# A fitted model's guesses for possibly hypothetical materials (not simulated directly)

When Y2CoC4(110) surface (Ibam, #72) is calculated with ML-DFT-r2SCAN, the surface energy is 1.3 J/m2.